ML estimates (not first-principles results)

[ML-HSE06+SOC] In0.125Al0.4375Ga0.4375As–GaAs heterointerface, (001) orientation, at the in-plane lattice constant of InSb0.4375P0.5625 (remark: this method failed a lab check): valence-band edge of In0.125Al0.4375Ga0.4375As above that of GaAs = -0.26 eV
[ML-HSE] La2Te2O7 [Fd-3m, #227]: estimated E_gap = 1.77 eV
[ML-RPBE] CsMo6S8 [I-4m2, #119], (001) slab: energy of hydrogen adsorption with the revised Perdew–Burke–Ernzerhof (RPBE) functional = 0.19 eV
[ML-HSE06+SOC] Si0.21875Ge0.78125/Si0.40625Ge0.59375 on GaAs(001) (remark: this method failed a lab check): valence-band edge of Si0.21875Ge0.78125 above that of Si0.40625Ge0.59375 = 0.11 eV
[ML-r2SCAN with HSE06 band edges] ZnW2O5 [Pbcn, #60], O_i (remark: further charges may be stable): acceptor level (0/-) above Ev = 0.78 eV
[ML-r2SCAN+rVV10] cubic ScAs(100) on top of bcc W(111), lattice match 4 (remark: this method failed a lab check): work of separation = 2.71 J/m2
[ML-r2SCAN with HSE06 band edges] Zn3Se2O [Cc, #9], Va_O, in the growth that favours it most (remark: further charges may be stable): formation energy (EF = Eg/2) = 0.79 eV
[ML-r²SCAN] Ti2VCu6O15 [P-1, #2], (02-3) slab, from the bulk band edges: ionization potential (IP) = 6.88 eV
[ML-r2SCAN+rVV10] Sn(100) on KCl(110) (rock salt structure) (remark: this method failed a lab check): work of separation = 0.26 J/m2
[ML-r2SCAN with HSE06's shift] amorphous Si51Zr49 oxide (remark: a learned potential made the glass; this method failed a lab check): estimated E_Tauc = 5.59 eV
[an ML model of the study of a defect (r2SCAN, against HSE06's band edges)] yttrium pyrosilicate [P21/c, #14], Ni_i (remark: further charges may be stable): E_f(defect) at EF = (EV + EC)/2 for the most favorable chemical potentials = 2.61 eV
[ML-r²SCAN] ScAs/4H-SiC(000-1) stack: interface energy per unit area = 2.15 J/m2